Neural-network predictions for materials that may not exist:

When Sc12Ti6Si4Se19S in C2 is calculated with ML-r2SCAN+rVV10, the ΔEf is -1.61 eV per atom.

We ran ML-DFT-r2SCAN on amorphous Al76La24 oxide (remark: a learned potential made the glass) and found that its dielectric constant κ (static) is 12.6.

We ran ML-r2SCAN+U on Ba2Sr2Ni8V7MoO32 in C2 and found that its shear elastic modulus is 47.4 GPa.

When GaAs0.9375P0.0625/GaAs on Cd0.4375Mg0.5625S(001) is calculated with ML-HSE06 + spin-orbit coupling (remark: this method failed a lab check), the valence band offset ΔEv (positive if lower in the second layer) is -0.01 eV.